1. amorphous In71Sn18W11 oxide: ML-DFT (r2SCAN) (remark: a learned potential made the glass) static dielectric constant 17